Machine-learning estimates, not calculations

c-Si, pair made of interstitial Co and a Mg substitutional by ML-DFT-HSE06 (remark: shallow levels aren't counted) -> transition level above valence band (0/-1) 0.44 eV
wurtzite GaN, pair made of interstitial Cl and Te at the N position by ML-DFT-HSE06 (remark: shallow levels aren't counted) -> transition level above valence band (+2/+1) 1.84 eV
zinc blende SiC, pair made of Al at the Si position and Al at the Si position by estimated DFT-HSE06 -> binding energy (positive if they attract) (Al_Si(-1) + Al_Si(-1) → Al_Si–Al_Si(-2)) -0.52 eV
wurtzite AlN [P6₃mc], pair made of interstitial Na and Fe at the Al position by ML-estimated DFT-HSE06 -> binding energy (positive if they attract) (Fermi level at mid-gap) 0.43 eV
alpha-Ge, pair made of interstitial Cr and a N substitutional by ML-DFT-HSE06 -> binding energy (positive if they attract) (between neutral defects) 2.01 eV
monoclinic HfO₂ [P2₁/c], pair made of W at the Hf position and Na at the Hf position by surrogate DFT-HSE06 (remark: shallow levels aren't counted) -> transition level above valence band (-3/-4) 5.67 eV
BN [F4̄3m], pair made of interstitial H and Ga at the B position by surrogate DFT-HSE06 -> binding energy (positive if they attract) (between neutral defects) 0.39 eV
C [Fd-3m], Zr migration by the interstitial mechanism, diamond-cubic, charge +1 by estimated DFT-r2SCAN -> migration barrier 2.38 eV
β-Si₃N₄ [P6₃/m], pair made of interstitial K and Ca at the Si position by ML-DFT-HSE06 -> binding energy (positive if they attract) (between neutral defects) 5.52 eV
monoclinic ZrO₂ [P2₁/c], pair made of interstitial Fe and Hf at the Zr position by ML-predicted DFT-HSE06 -> binding energy (positive if they attract) (between neutral defects) 0.04 eV
rutile SnO₂ [P4₂/mnm], pair made of Si at the Sn position and C at the O position by ML-estimated DFT-HSE06 -> binding energy (positive if they attract) (C_O(+6) + Si_Sn(0) → C_O–Si_Sn(+6)) 1.88 eV
zinc blende GaSb, pair made of Cu at the Ga position and Ca at the Ga position by ML-predicted DFT-HSE06 (remark: shallow levels aren't counted) -> transition level above valence band (-2/-3) 0.53 eV